Values estimated by a neural network for real and hypothetical materials:

(100)-oriented MnTc₄ surface in No. 87 / ML-r2SCAN+rVV10 / work function 4.25 eV
(001)-oriented ordered Mg₀.₄Hg₀.₆S surface in No. 119, from the bulk band edges / ML-r2SCAN+rVV10 / ionization energy 5.86 eV